Properties predicted by machine learning for known or invented materials (not first-principles results):

compound	method	remark	result
C2/m Al2O3(100) on Fm-3m TmN(100)	ML-r²SCAN+rVV10 with HSE06 band edges	4f levels left out	valence-band offset (Al₂O₃ minus TmN) -3.46 eV
Fm-3m BaSe(100) on Pnnm PtO2(110)	ML-r²SCAN+rVV10 with HSE06 band edges	-	valence-band offset (BaSe minus PtO₂) 0.55 eV
RbHoO₂(10-11)/MoO₃(100)	ML-r²SCAN+rVV10 with HSE06 band edges	4f levels left out	valence-band offset (RbHoO₂ minus MoO₃) 2.05 eV
I4/mmm OsAl2(001) on Fm-3m PbSe(100)	ML-r²SCAN+rVV10 with HSE06 band edges	-	valence-band offset (OsAl₂ minus PbSe) 0.00 eV
LaVO₄(001)/trigonal Pr₂O₃(0001)	ML-r²SCAN+rVV10 with HSE06 band edges	4f levels left out	valence-band offset (LaVO₄ minus Pr₂O₃) -1.26 eV
LuNiSb(110)/SrMg₂N₂(10-11)	ML-r²SCAN+rVV10 with HSE06 band edges	-	valence-band offset (LuNiSb minus SrMg₂N₂) 1.54 eV
AlN(11-20)/BaF₂(111)	ML-r²SCAN+rVV10 with HSE06 band edges	-	valence-band offset (AlN minus BaF₂) 4.04 eV
P-4m2 InGaP2(100) [zincblende (110)] on Pnma CaZrO3(010)	ML-r²SCAN+rVV10 with HSE06 band edges	-	valence-band offset (InGaP₂ minus CaZrO₃) 2.81 eV
PbClF(001)/Sb₂S₃(101), coincidence cell 2	ML-r²SCAN+rVV10 with HSE06 band edges	-	valence-band offset (PbClF minus Sb₂S₃) -1.75 eV
CdF₂(111)/SrTe(100)	ML-r²SCAN+rVV10 with HSE06 band edges	-	valence-band offset (CdF₂ minus SrTe) -4.46 eV
P63mc InN(11-20) on F-43m InSb(110)	ML-r²SCAN+rVV10 with HSE06 band edges	-	valence-band offset (InN minus InSb) -1.17 eV
Ca₃SnO(110)/rhombohedral LaAlO₃(11-20)	ML-r²SCAN+rVV10 with HSE06 band edges	-	valence-band offset (Ca₃SnO minus LaAlO₃) 5.22 eV
KCl(100)/Ta₂O₅(110)	ML-r²SCAN+rVV10 with HSE06 band edges	-	valence-band offset (KCl minus Ta₂O₅) -0.79 eV
tetragonal GeO₂(101)/Ge₂As₂Te₅(0001)	ML-r²SCAN+rVV10 with HSE06 band edges	-	valence-band offset (GeO₂ minus Ge₂As₂Te₅) -3.37 eV
SrH₂(100)/InI(001)	ML-r²SCAN+rVV10 with HSE06 band edges	-	valence-band offset (SrH₂ minus InI) -1.34 eV
MgI₂(0001)/NdNbO₄(22-1)	ML-r²SCAN+rVV10 with HSE06 band edges	4f levels left out	valence-band offset (MgI₂ minus NdNbO₄) 0.93 eV